ML-r2SCAN+U shifted to the HSE06 gap gives Li2FeGaF8 (Cmmm) an onset of direct absorption at 1 per μm of 5.41 eV. ML-r2SCAN+rVV10 shifted to the HSE06 gap predicts that Cs3AgTe2 (R-3c) has an onset of direct absorption at 1 per μm of 3.25 eV. ML-r2SCAN shifted to the HSE06 gap predicts that Ba3NiTa2O9 (P-3m1) has an onset of direct absorption at 1 per μm of 5.10 eV. ML-r2SCAN shifted to the HSE06 gap gives MgZnSi2O6 (P-4) an onset of direct absorption at 1 per μm of 6.44 eV. ML-r2SCAN shifted to the HSE06 gap gives AgMgAsO4 (I-4) an onset of direct absorption at 1 per μm of 4.26 eV. ML-r2SCAN shifted to the HSE06 gap predicts that PtAlNbO6 (P42nm) has an onset of direct absorption at 1 per μm of 3.19 eV. ML-r2SCAN+rVV10 shifted to the HSE06 gap gives CuGa5Se4 (I-4) an onset of direct absorption at 1 per μm of 1.30 eV. ML-r2SCAN shifted to the HSE06 gap + SOC predicts that Sr2SeBr2 (R-3m) has an onset of direct absorption at 1 per μm of 4.42 eV. ML-r2SCAN shifted to the HSE06 gap + SOC gives Rb3K3PbCl8 (R-3m) an onset of direct absorption at 1 per μm of 4.78 eV. ML-r2SCAN shifted to the HSE06 gap gives SnAs3PO11 (Fmm2) an onset of direct absorption at 1 per μm of 4.93 eV. ML-r2SCAN+U+rVV10 shifted to the HSE06 gap predicts that C12H17IO3 (P21) has an onset of direct absorption at 1 per μm of 4.97 eV. ML-r2SCAN+rVV10 shifted to the HSE06 gap gives C24H16Cd2S18 (P-1) an onset of direct absorption at 1 per μm of 2.14 eV. ML-r2SCAN+rVV10 shifted to the HSE06 gap gives GeH7Cl7O4 (Pc) an onset of direct absorption at 1 per μm of 4.76 eV. ML-r2SCAN shifted to the HSE06 gap predicts that CuY2(P2O7)2 (P21/c) has an onset of direct absorption at 1 per μm of 4.64 eV. ML-r2SCAN shifted to the HSE06 gap + SOC predicts that Eu3Y5Ag2S10 (Pnnm) has an onset of direct absorption at 1 per μm of 1.43 eV. ML-r2SCAN shifted to the HSE06 gap predicts that HgNpWO4(SO4) (C2) has an onset of direct absorption at 1 per μm of 3.44 eV.